Within ML-r2SCAN+rVV10, cubic SrTiO3(100) on a cubic CsAu(110) substrate (remark: this method failed a lab check) is found to have a work of separation of 0.76 J m⁻².
Fm-3m Rb2O(110) on P-3m1 CaMg2N2(10-11), fit 2 was studied in ML-r2SCAN+rVV10 (remark: this method failed a lab check), where its work of separation equals 0.77 J m⁻².
Within ML-r2SCAN+rVV10, rhombohedral Bi(0001) on a bcc Nb(110) substrate (remark: this method failed a lab check) is found to have a work of separation of 1.74 J m⁻².
Within ML-r2SCAN+rVV10, hexagonal AgCoO2(10-10) on a cubic GaN(110) substrate (remark: this method failed a lab check) is found to have a work of separation of 1.21 J m⁻².
Within ML-r2SCAN+rVV10, I4mm BaSrTi2O6(110) [perovskite (100)] on Fm-3m Cu(111), fit 3 (remark: this method failed a lab check) is found to have a work of separation of 1.36 J m⁻².
Within ML-r2SCAN+rVV10, R-3m Ti5Al2C3(0001) on I41/amd Zr9S2(001) (remark: this method failed a lab check) is found to have a work of separation of 3.53 J m⁻².
cubic SrMg(111) on a monoclinic Cu2SnS3(010) substrate was studied in ML-r2SCAN+rVV10 (remark: this method failed a lab check), where its work of separation equals 2.48 J m⁻².
orthorhombic FeAl6(100) on a cubic MgAu(110) substrate was studied in ML-r2SCAN+rVV10 (remark: this method failed a lab check), where its work of separation equals 1.94 J m⁻².
hexagonal WS2(0001) on a TiO2(101) (I41/amd) substrate was studied in ML-r2SCAN+rVV10 (remark: this method failed a lab check), where its work of separation equals 0.28 J m⁻².
Within ML-r2SCAN+rVV10, MAX-phase Zr2InN(0001) on an orthorhombic AlInN2(010) [wurtzite (10-10)] substrate (remark: this method failed a lab check) is found to have a work of separation of 3.79 J m⁻².
hexagonal LaCu2(10-11) on an orthorhombic SrSnO3(001) substrate was studied in ML-r2SCAN+rVV10 (remark: this method failed a lab check), where its work of separation equals 2.75 J m⁻².
Within ML-r2SCAN+rVV10, orthorhombic GeF2(101) on a rhombohedral Sb2Te2Se(0001) substrate (remark: this method failed a lab check) is found to have a work of separation of 0.22 J m⁻².
trigonal MgBr2(0001) on a β-ZrMo2O8(20-1) substrate was studied in ML-r2SCAN+rVV10 (remark: this method failed a lab check), where its work of separation equals 0.19 J m⁻².
Within ML-r2SCAN+rVV10, tetragonal Ga2AsP(100) [zincblende (110)] on a monoclinic LuNbO4(010) substrate (remark: this method failed a lab check) is found to have a work of separation of 0.55 J m⁻².
Within ML-r2SCAN+rVV10, cubic TiN(100) on a palmierite-type Ba3P2O8(0001) substrate (remark: this method failed a lab check) is found to have a work of separation of 0.39 J m⁻².
Within ML-r2SCAN+rVV10, rhombohedral BaGeF6(11-20) on an α-Po(100) substrate (remark: this method failed a lab check) is found to have a work of separation of 0.28 J m⁻².